{"formula": "Pr₂V₁₀Fe₃CuO₃₀", "sg": "P1̄", "xc": "ML-r2SCAN+U", "Debye temp. [K]": 441}
{"formula": "CaY2Cu3", "sg": "Fm-3m", "xc": "ML-r2SCAN", "reflectivity for light of wavelength 450 nm [%]": 34.0}
{"formula": "NaRb4GaO4", "sg": "Pbca", "xc": "ML-r2SCAN", "energy of cohesion [eV per atom]": 3.39}
{"formula": "TaSe14Sn", "sg": "P4/mmm", "xc": "ML-r2SCAN", "interband contribution to ε2 at 1.25 eV": 6.2}
{"formula": "Mg(0001) on Sr-terminated SrSnO₃(010)", "xc": "ML-r2SCAN+rVV10", "remark": "this method failed a lab check", "work of adhesion (capped at twice the metal surface energy) [J/m²]": 0.82}
{"formula": "Cs₂Cu₂NpTe₄", "sg": "C2/m", "xc": "ML-r2SCAN+rVV10", "splitting between the top valence band and the next same-spin band [eV]": 0.168}
{"formula": "Rb₃CrF₈", "sg": "Cmc2₁", "xc": "ML-r2SCAN+U shifted to the HSE06 gap", "real part of the refractive index for E ∥ c at 589 nm": 1.64}
{"formula": "Rb₂MnCl₄F₂", "sg": "I4/mmm", "xc": "ML-r2SCAN+U+rVV10", "highest magnetic moment on any atom [μB]": 2.81}
{"formula": "MgGeAsP", "sg": "Cc", "xc": "ML-r2SCAN", "ionic dielectric constant ε_ion": 2.15}
{"formula": "SmVO4", "sg": "I41/a", "xc": "ML-r2SCAN", "electron effective mass along c [mₑ]": 7.8}
{"formula": "Na₅VS₄F₂", "sg": "Amm2", "xc": "ML-r2SCAN", "electron effective mass along c [mₑ]": 3.8}
{"formula": "RaZnO₂", "sg": "Cmcm", "xc": "ML-r2SCAN shifted to the HSE06 gap", "ideal PCE at 0.5 μm absorber thickness (direct transitions only) [%]": 0.9}